Estimates for ideal, clean interfaces

{"compound": "Y (0001) deposited on ilmenite-structured ZnTiO3 (10−14)", "method": "estimated r²SCAN+rVV10", "remark": "this method failed a lab check: a work of adhesion's change between two substrates", "work of separation [J/m2]": 3}
{"compound": "bcc Li (100) with a cubic LaZn (110) overlayer", "method": "estimated r²SCAN+rVV10", "work of separation [J/m2]": 1.1}
{"compound": "Fm-3m PbS(110) on Pnma PbCl2(100)", "method": "estimated r²SCAN+rVV10", "work of separation [J/m2]": 0.3}
{"compound": "P63/mmc Mo2GaC(0001) on P63/mmc PtSn(10-10)", "method": "estimated r²SCAN+rVV10", "work of separation [J/m2]": 3}
{"compound": "cubic Rb2O (110) with a rhombohedral NaInS2 (10-14) overlayer", "method": "estimated r²SCAN+rVV10", "work of separation [J/m2]": 0.8}
{"compound": "Pbcn W2C(101) on P-31m InSiTe3(0001)", "method": "estimated r²SCAN+rVV10", "remark": "this method failed a lab check: work of separation", "work of separation [J/m2]": 2}
{"compound": "tetragonal Ga2Te5 (100) with a rhombohedral KSmS2 (0001) overlayer", "method": "estimated r²SCAN+rVV10", "work of separation [J/m2]": 0.3}
{"compound": "scheelite-type CaZnF4 (101) with an antifluorite Li2O (111) overlayer", "method": "estimated r²SCAN+rVV10", "work of separation [J/m2]": 0.9}
{"compound": "P-4m2 AlGaAs2(112) [zincblende (110)] on F-43m AlAs(110)", "method": "estimated r²SCAN+rVV10", "work of separation [J/m2]": 1.9}
{"compound": "hexagonal GaN (10-10) with a tetragonal MoSi2 (001) overlayer", "method": "estimated r²SCAN+rVV10", "remark": "this method failed a lab check: work of separation", "work of separation [J/m2]": 2.8}
{"compound": "Pm-3m ZrRu(110) on P63mc CdSe(10-10)", "method": "estimated r²SCAN+rVV10", "remark": "this method failed a lab check: work of separation", "work of separation [J/m2]": 1.8}
{"compound": "tetragonal ZrSiSe (001) with a γ′-Cu3Al (001) overlayer", "method": "estimated r²SCAN+rVV10", "work of separation [J/m2]": 0.8}
{"compound": "orthorhombic BaCl2 (001) with a hexagonal Be (10-11) overlayer", "method": "estimated r²SCAN+rVV10", "remark": "this method failed a lab check: work of separation", "work of separation [J/m2]": 0.4}
{"compound": "Fe(110) on TaSi2(10−11) (C40 structure)", "method": "estimated r²SCAN+rVV10", "remark": "this method has passed no lab check, and failed one on pairs that react", "work of separation [J/m2]": 4.1}
{"compound": "Pt (111) deposited on CrB-structured YSi (010)", "method": "estimated r²SCAN+rVV10", "remark": "this method has passed no lab check, and failed one on pairs that react", "work of separation [J/m2]": 3.9}
{"compound": "Pm-3m Mg3NF3(100) on P63mc KSnAs(10-10)", "method": "estimated r²SCAN+rVV10", "work of separation [J/m2]": 0.6}
{"compound": "rhombohedral NaScO2 (0001) with an orthorhombic Hf3AlN (021) overlayer", "method": "estimated r²SCAN+rVV10", "remark": "this method failed a lab check: work of separation", "work of separation [J/m2]": 0.7}
{"compound": "hexagonal YCuO2 (11-22) with a cubic TiN (100) overlayer", "method": "estimated r²SCAN+rVV10", "remark": "this method failed a lab check: work of separation", "work of separation [J/m2]": 1.5}
{"compound": "P63/mmc Ta2GaC(0001) on Pm-3m YbIn(111)", "method": "estimated r²SCAN+rVV10", "work of separation [J/m2]": 3.1}
{"compound": "rhombohedral RbTmO2 (0001) with a rhombohedral YOF (0001) overlayer", "method": "estimated r²SCAN+rVV10", "work of separation [J/m2]": 0.2}
{"compound": "tetragonal MnF2 (100) with a fluorite-type HgF2 (110) overlayer", "method": "estimated r²SCAN+rVV10", "work of separation [J/m2]": 0.7}
{"compound": "CsCl-type PrCd (100) with a tetragonal V8N (100) overlayer", "method": "estimated r²SCAN+rVV10", "work of separation [J/m2]": 3.2}
{"compound": "orthorhombic TiSi (110) with a tetragonal Ta2Se (001) overlayer", "method": "estimated r²SCAN+rVV10", "work of separation [J/m2]": 0.7}
{"compound": "rhombohedral KLaO2 (0001) with an orthorhombic CrB (021) overlayer", "method": "estimated r²SCAN+rVV10", "remark": "this method failed a lab check: work of separation", "work of separation [J/m2]": 0.7}